Estimates for ideal, clean interfaces

Calculations on a Ta$_{2}$Ni(110)/Ta$_{2}$B(001) junction with ML-r2SCAN+rVV10 yield a work of separation (WoS) of 5.3 J/m². With ML-r2SCAN+rVV10, we obtain for a Li(111)/body-centered cubic W(111) junction a work of separation (WoS) of 2.63 J/m². With ML-r2SCAN+rVV10, we obtain for Tl(0001) bonded to Na$_{2}$O(110) (remark: this method failed a lab check: a work of adhesion's change between two substrates) an interfacial cleavage energy of 0.81 J/m². With ML-r2SCAN+rVV10, we obtain for a FeRh(110)/Cu$_{6}$Sn$_{5}$(100) junction a work of separation (WoS) of 2.53 J/m². Calculations on P63/mmc V2GaC(0001) on Fd-3m La2Hf2O7(110) with ML-r2SCAN+rVV10 (remark: this method failed a lab check: work of separation) yield a work of separation (WoS) of 1.36 J/m². Calculations on a VB(010)/LaRh(111) junction with ML-r2SCAN+rVV10 yield a work of separation (WoS) of 3.65 J/m². Calculations on Cu(001) on B2O3(01−11) (trigonal boria structure) with ML-r2SCAN+rVV10 (remark: this method failed a lab check: a work of adhesion's change between two substrates) yield an interfacial cleavage energy of 0.36 J/m². Calculations on a Sn(100)/Ni$_{2}$In$_{3}$(0001) junction with ML-r2SCAN+rVV10 yield a work of separation (WoS) of 1.46 J/m². With ML-r2SCAN+rVV10, we obtain for a cubic La(111)/LiNbO$_{2}$(0001) junction (remark: this method failed a lab check: work of separation) a work of separation (WoS) of 0.83 J/m². Calculations on Pa-3 PdAs2(111) on R-3m Ge4As2Te7(0001) with ML-r2SCAN+rVV10 (remark: this method failed a lab check: work of separation) yield a work of separation (WoS) of 0.9 J/m². With ML-r2SCAN+rVV10, we obtain for a Pd$_{2}$Si(11-21)/Nb$_{2}$GaC(0001) junction a work of separation (WoS) of 4.21 J/m². Calculations on SiO₂(001) (P4₁2₁2) covered by cubic K₂PtCl₆(100) with ML-r2SCAN+rVV10 yield a work of separation (WoS) of 1.23 J/m². Calculations on a Rh(111)/Cs$_{2}$TeBr$_{6}$(111) junction with ML-r2SCAN+rVV10 (remark: this method failed a lab check: work of separation) yield a work of separation (WoS) of 0.56 J/m². With ML-r2SCAN+rVV10, we obtain for Im-3m Na(111) on Pm-3n W(100) a work of separation (WoS) of 1.61 J/m². With ML-r2SCAN+rVV10, we obtain for a Sr(0001)/In(101) junction a work of separation (WoS) of 1.41 J/m². Calculations on an Al(111)/ZnWO$_{4}$(010) junction with ML-r2SCAN+rVV10 (remark: this method failed a lab check: work of separation) yield a work of separation (WoS) of 0.92 J/m².